Estimates, from a fitted model

# ML-estimated energy gap [eV]; ML-estimated formation enthalpy [eV/atom]; ML-estimated Debye temperature [kelvin]; ML-estimated electronic dielectric constant; ML-estimated bulk modulus B [gigapascals]
NbO<sub>0.89</sub>N<sub>0.99</sub>I<sub>0.01</sub>, 2.1, -1.89, 587, 9, 287
Ge0.02Sn0.98Te [Fm-3m], 0.21, -0.30, 202, 47, 38.2
Al<sub>2</sub>Zr<sub>2</sub>O<sub>7</sub>, 5.4, -3.62, 719, 4.0, 203
CdTa<sub>2</sub>V<sub>2</sub>O<sub>11</sub>, 2.6, -2.58, 359, 4.3, 93
Ga0.8In0.2As0.173Sb0.827, 0.56, -0.22, 258, 14, 58
Ag<sub>0.95</sub>Cu<sub>0.05</sub>InTe<sub>2</sub>, 1.0, -0.29, 159, 9, 35.2
ZnTe0.85O0.15, 1.6, -0.69, 231, 7.4, 58
NaScTi<sub>4</sub>O<sub>10</sub>, 3.4, -3.27, 556, 4.4, 137
AgIn2PO2, 1.1, -1.03, 254, 8, 92
MgSm2S4, 2.8, -2.13, 276, 5.4, 68
Cs<sub>2</sub>Ti<sub>0.9</sub>Zr<sub>0.1</sub>Ag<sub>2</sub>S<sub>4</sub>, 2.4, -1.15, 194, 4.8, 25.8
K2Zr6O13, 5.1, -3.54, 496, 3.9, 137
GaIn<sub>0.7</sub>Al<sub>0.3</sub>Se<sub>2</sub>, 1.5, -0.71, 195, 8.0, 31.3
Sr0.2Ba1.8CoAg2Se2O2, 1.5, -1.50, 208, 6.7, 61
In<sub>2</sub>GePbSe<sub>6</sub>, 1.6, -0.51, 173, 8, 31.4
NiZr2(SN)2, 1.1, -1.44, 382, 9, 118
LaMgAg<sub>5</sub>Te<sub>5</sub>, 1.0, -0.60, 162, 9, 43.4
hexagonal Ca<sub>2.91</sub>Sr<sub>0.09</sub>YAl<sub>3</sub>O<sub>9</sub> [P6<sub>3</sub>cm, no. 185], 6.3, -3.52, 567, 3.0, 122
Ta<sub>3</sub>Ba<sub>6</sub>La<sub>3</sub>P<sub>4</sub>O<sub>28</sub>, 4.5, -3.31, 359, 3.4, 81
Cu<sub>3</sub>Mo<sub>2</sub>O<sub>7</sub>, 2.3, -1.42, 273, 5.6, 56
Na<sub>3</sub>B<sub>6</sub>BrO<sub>10</sub>, 6.1, -2.57, 514, 2.3, 60
BaPrAgSe3, 2.1, -1.75, 209, 6.6, 46.2
TaNaSe<sub>3</sub>, 0.9, -0.97, 174, 9, 34.2
Al<sub>0.92</sub>Ga<sub>0.08</sub>P, 2.5, -0.77, 515, 7.5, 88
AgAs<sub>0.21</sub>Sb<sub>0.79</sub>S<sub>2</sub>, 1.8, -0.23, 174, 9, 29.5
Sr<sub>4</sub>V<sub>6</sub>AgI<sub>3</sub>O<sub>27</sub>, 2.3, -2.16, 320, 4.1, 60
Ca<sub>0.02</sub>Ba<sub>1.98</sub>ZnO<sub>3</sub>, 4.0, -2.60, 309, 3.9, 84
Ba<sub>0.15</sub>Eu<sub>0.85</sub>HgSnS<sub>4</sub>, 2.1, -1.03, 196, 6.2, 39.7
CeHoTe<sub>3</sub>, 0.68, -1.63, 186, 11, 53
Sn0.99Al0.01S2, 2.2, -0.53, 228, 6.8, 29.7
BaNaGa<sub>0.9</sub>Al<sub>0.1</sub>S<sub>3</sub>, 3.5, -1.64, 252, 4.4, 36.7
NaDyS3, 2.4, -1.62, 249, 5.1, 39.4